Machine-learning estimates, not calculations

According to ML-predicted r²SCAN+rVV10, fcc Ni(111)/β-ThCl4(101) (remark: this method failed a lab check: work of separation) has a work of separation of 0.75 J/m². At the ML-predicted r²SCAN+rVV10 level, Ccce AuSn4(010) on P6/mmm ScB2(10-11) shows a work of separation of 1.83 J/m². According to ML-predicted r²SCAN+rVV10, hexagonal TaS2(0001)/tetragonal V3B2(201) has a work of separation of 2.19 J/m². At the ML-predicted r²SCAN+rVV10 level, ε-TaN-type TaN(10−11) with a Sc(0001) overlayer (remark: this method has passed no lab check, and failed one on pairs that react) shows a work of separation of 4.05 J/m².